Surrogate-model predictions

formula; space group; system; method; result
wurtzite ZnO; -; first-neighbour pair formed by substitutional Fe on the Zn site and Re on the Zn sublattice; ML-predicted HSE06; charge-conserving binding energy for Fe_Zn(+1) + Re_Zn(+3) → Fe_Zn–Re_Zn(+4) -1.27 eV
crystalline InGaZnO4, with Ga and Zn ordered in rows; -; complex of Li at an In site and P in place of one O atom; ML-predicted HSE06; binding energy with pair and constituents neutral 3.77 eV
diamond cubic Si; -; complex of Te at a substitutional site and a vanadium interstitial; ML-HSE06; binding energy (neutral pair from neutral constituents, positive means attraction) 0.98 eV
low quartz (SiO2); -; N on O's site next to Zn on Si's site; ML-estimated HSE06; binding energy evaluated at the conduction band's bottom -1.99 eV
β-Si3N4; -; vacant Si site beside an As atom occupying a Si site; surrogate HSE06; fixed-charge binding energy (q = -2) 2.19 eV
c-BN; -; nearest-neighbour configuration of a vacancy on the N sublattice and Ga occupying one B site; ML-predicted HSE06; binding energy (positive if they attract) (Ga_B(0) + v_N(0) → Ga_B–v_N(0)) 3.13 eV
A-La2O3; -; interstitial La atom immediately neighbouring the Co interstitial; ML-HSE06; fixed-charge binding energy for Co_i(0) + La_i(+1) → Co_i–La_i(+1) 0.52 eV
monoclinic HfO2; P21/c; Ti_Hf-Mn_i complex; estimated HSE06; binding energy (positive if they attract) (Ti_Hf(0) + Mn_i(0) → Ti_Hf–Mn_i(0)) 0.69 eV